amorphous Sb88Bi12 oxynitride with 61% N by ML-r²SCAN (remark: a learned potential made the glass) → total dielectric constant (electronic + ionic) 26.1
HfB2 on Ge(001) by ML-r²SCAN → specific interfacial energy 2.09 J/m2
Sn$_{3}$Cd$_{2}$La$_{2}$P$_{2}$Se$_{9}$ (P-1, no. 2) by ML-r²SCAN → r2SCAN-calculated ε$_{inf}$ 9.4
Rh$_{2}$Sn/O-terminated diamond(111) contact by ML-r²SCAN → specific interfacial energy -1.36 J/m2
Si$_{0.69}$Mg$_{0.31}$O$_{x}$N$_{y}$ glass (N/(N+O) = 0.29) by an ML model of a learned potential → ρ$_{mass}$ 2.67 g/cm^3
SrSe$_{3}$O$_{8}$ (P4$_{2}$/m, no. 84), O monovacancy (V$_{O}$), in the growth regime where the defect forms most readily by ML-r2SCAN with HSE06 band edges (remark: further charges may be stable) → energy of defect formation with the Fermi level at the gap centre 0.88 eV
HgZnSe2 (Pna21), Li on Zn's site by ML-DD-RSH-CAM (remark: further charges may be stable) → (0/1-) CTL above the VBM 0.05 eV
Ir$_{2}$BeSe$_{4}$ (Fd-3m, no. 227), (110)-oriented surface by ML-r²SCAN → VBM depth below vacuum 5.16 eV
Ca2GaSHg (P4/nmm) by ML-r²SCAN → K$_{0}$ 48.9 GPa
CuPbBaO$_{4}$ (Pnma, no. 62) by ML-r²SCAN → heat of formation -1.52 eV atom⁻¹
amorphous Ta43As40Mg17 oxynitride with 16% N by an ML model of a learned potential → ρ$_{mass}$ 5.59 g/cm^3
Zn$_{2}$SeS (P3m1, no. 156) by ML-r2SCAN+rVV10 → K$_{0}$ 73 GPa